Sn2CuGa2Li4F18 (Immm, #71), temp. 300 K / ML-r²SCAN / isotopically pure lattice thermal conductivity 1.40 W/(m K)
NbVP2S6 (C2), at 300 K / ML-r²SCAN+rVV10 / isotopically pure lattice thermal conductivity 7.1 W/(m K)